{"formula": "monoclinic Sn₂CuBa₂F₁₄", "sg": "C2/c, monoclinic", "xc": "ML-DFT-r2SCAN", "electron band mass [m_0]": 27.7}
{"formula": "(130) orthorhombic Zr₅Pr₄Ge₆ surface", "sg": "Cmc2₁, orthorhombic", "xc": "ML-DFT-r2SCAN", "electron work function [eV]": 3.35}
{"formula": "orthorhombic FeBaAs₂", "sg": "Imm2, orthorhombic", "xc": "ML-DFT-r2SCAN", "incompressibility [GPa]": 51.3}
{"formula": "cubic IrTm₂F₆", "sg": "Fm3̄m, cubic", "xc": "ML-DFT-r2SCAN", "E_f [eV/atom]": -3.30}
{"formula": "interface of MgSe₀.₆₂₅S₀.₃₇₅ with AlSb₀.₄₃₇₅As₀.₅₆₂₅, strained to GaSb (001)", "xc": "ML-HSE06 + spin-orbit coupling", "remark": "this method failed a lab check", "ΔEv (first layer relative to the second layer) [eV]": -1.97}
{"formula": "RhTe on AlGaN2(10-10)", "xc": "ML-r2SCAN with HSE06 band edges", "remark": "this method failed a lab check", "Ec − EF at the interface [eV]": 2.19}
{"formula": "(001) tetragonal Al₄BaNa₂Si₄ surface", "sg": "I4/mmm, tetragonal", "xc": "ML-DFT-r2SCAN", "ΔE_ads(NH₃) at the r²SCAN level [eV]": -0.44}
{"formula": "a-Te₀.₄₈Ga₀.₂₉As₀.₁₅Sn₀.₀₈", "xc": "ML-r2SCAN+rVV10", "remark": "a learned potential made the glass", "tensile modulus [GPa]": 30.4}
{"formula": "(110) cubic As₂VGa surface", "sg": "Fm3̄m, cubic", "xc": "ML-BEEF-vdW, on RPBE's structures", "ΔE_CO* (BEEF-vdW) [eV]": -0.74}
{"formula": "a-Pt₀.₅₅B₀.₃₇C₀.₀₈", "xc": "ML-DFT-r2SCAN", "remark": "a learned potential made the glass", "density (d) [g/cm3]": 13.46}
{"formula": "trigonal Mn₂YGe₂", "sg": "P3̄m1, trigonal", "case": "neutral vacant Y site, yttrium chemical potential at its upper limit", "xc": "ML-DFT-r2SCAN", "defect formation energy [eV]": 3.59}
{"formula": "(001) orthorhombic AlCuTi₂ surface", "sg": "Cmcm, orthorhombic", "xc": "ML-DFT-r2SCAN", "E_surf [J/m^2]": 1.95}
{"formula": "(0001) rhombohedral CoTi₈ surface", "sg": "R3̄, rhombohedral", "xc": "ML-r2SCAN+rVV10", "E_surf [J/m^2]": 2.19}
{"formula": "AuIn2 on GaP(001)", "xc": "ML-DFT-r2SCAN", "areal energy density of the interface [J/m^2]": 0.90}
{"formula": "monoclinic Be₃TiMg₉S₂O₁₂", "sg": "P2₁, monoclinic", "case": "Li substitutional on Be, at the defect's most favorable μ limit", "xc": "ML-r2SCAN with HSE06 band edges", "remark": "further charges may be stable", "formation energy (EF = Eg/2) [eV]": 0.50}
{"formula": "(001) monoclinic SnMn₂BaI₇Br surface", "sg": "P2/m, monoclinic", "xc": "ML-DFT-r2SCAN", "IP [eV]": 6.10}
{"formula": "tetragonal TbRh₂B₂Co", "sg": "I4/mmm, tetragonal", "xc": "ML-DFT-r2SCAN", "incompressibility [GPa]": 210}
{"formula": "rhombohedral Zn₅Te₄O", "sg": "R3̄c, rhombohedral", "xc": "ML-r2SCAN and r2SCAN+rVV10", "ε∞": 8.1}
{"formula": "orthorhombic Bi₂Sr₅Sb₂", "sg": "Cmce, orthorhombic", "case": "evaluated at temperature T = 300 K", "xc": "ML-r2SCAN+rVV10", "lattice thermal conductivity κl in the absence of isotopic disorder [W/m·K]": 0.99}
{"formula": "tetragonal Li₆SbAs", "sg": "I4₁/amd, tetragonal", "case": "H interstitial defect", "xc": "an ML model of the study of a defect (r2SCAN, against HSE06's band edges)", "remark": "further charges may be stable", "energy of formation of the defect with the Fermi energy at the gap centre, in the growth limit that favours it [eV]": 1.50}
{"formula": "Ba in Ta at 600 K", "xc": "ML-DFT-r2SCAN", "GB segregation free energy [eV]": -1.69}
{"formula": "rhombohedral VAl₂Li₂O₅", "sg": "R3m, rhombohedral", "xc": "ML-r2SCAN+U", "predicted E_gap [eV]": 2.04}
{"formula": "film of tin(100) (I4₁/amd) on bismuth sulfide (100) (Pnma)", "xc": "ML-r2SCAN+rVV10 with HSE06 band edges", "remark": "this method failed a lab check", "Ec − EF at the interface [eV]": -0.21}
{"formula": "(310) cubic Gd₃CCl₃ surface", "sg": "I4₁32, cubic", "xc": "ML-DFT-r2SCAN", "E_surf [J/m^2]": 0.60}
{"formula": "Cs2Ag2ZnAs2", "sg": "P-1", "case": "(001) surface, from the bulk band edges", "xc": "ML-DFT-HSE06", "IP [eV]": 2.57}
{"formula": "orthorhombic Ta₂Ca₂O₇", "sg": "Cmcm, orthorhombic", "case": "Ca vacancy (Va_{Ca}) diffusion, ion charge: 2, path: the easiest", "xc": "ML-HSE06 on a learned potential's paths", "migration energy barrier [eV]": 1.78}
{"formula": "Be5Au on AlGaN2(000-1)", "xc": "ML-r2SCAN with HSE06 band edges", "remark": "this method failed a lab check", "Ec − EF at the interface [eV]": 1.77}
{"formula": "ThGe2HBrN4", "sg": "C2", "xc": "ML-DFT-HSE06", "predicted E_gap [eV]": 3.86}
{"formula": "silicon(111) contacted by iron tetraboride, with B segregation", "xc": "ML-DFT-r2SCAN", "areal energy density of the interface [J/m^2]": 1.27}
{"formula": "interface of PbGe₀.₇₅Ti₀.₂₅O₃ with silver tantalate, strained to Ba₀.₅Sr₀.₅HfO₃ (001)", "xc": "an ML model of a dielectric-dependent hybrid + spin-orbit coupling", "remark": "this method failed a lab check", "ΔEv (first layer relative to the second layer) [eV]": 0.31}
{"formula": "tetragonal Cd₂SO", "sg": "P4̄m2, tetragonal", "case": "evaluated at temperature T = 300 K", "xc": "ML-r2SCAN+rVV10", "lattice thermal conductivity κl in the absence of isotopic disorder [W/m·K]": 6.2}
{"formula": "(010) orthorhombic IrTaB₃ surface", "sg": "Cmcm, orthorhombic", "xc": "ML-DFT-r2SCAN", "electron work function [eV]": 5.08}